Calculated results with some random noise added

* monoclinic HfO2 (P21/c), 1NN complex of substitutional Ta on the Hf site with In at a site normally held by Hf: approximate HSE06 fixed-charge binding energy (q = -2) 0.04 eV
* θ-Al2O3, empty Al lattice site with the O monovacancy as its nearest neighbour: approximate HSE06 (remark: v_Al(-3) may not be converged) binding energy (positive if they attract) (v_Al(-3) + v_O(0) → v_Al–v_O(-3)) 0.42 eV